Estimates for ideal, clean interfaces

W(100) (Im3̄m) covered by Ni₃Se₂(101̄1) (R32); ML-estimated r2SCAN+rVV10; W_sep: 3.37 J/m^2
NaO(0001) (P6̄2m) covered by Bi₂Ir₂O₇(111) (Fd3̄m); ML-estimated r2SCAN+rVV10 (remark: this method failed a lab check: work of separation); W_sep: 1.09 J/m^2
Ba₃GeO(010) (Pnma) covered by Ir₃Si(001) (I4/mcm); ML-estimated r2SCAN+rVV10 (remark: this method failed a lab check: work of separation); W_sep: 1.69 J/m^2
PrBr₃(101̄0) (P6₃/m) covered by IrO₂(100) (P4₂/mnm); ML-estimated r2SCAN+rVV10 (remark: this method failed a lab check: work of separation); W_sep: 1.06 J/m^2